{"formula": "Ba2NiTeO6", "sg": "Fm-3m", "xc": "ML-r2SCAN meta-GGA", "vibrational free energy (100 K) [meV/atom]": 55.3}
{"formula": "K2Ce2US6", "sg": "C2/m", "xc": "ML-r2SCAN+rVV10", "electron mass (along c) [m_e]": 18.2}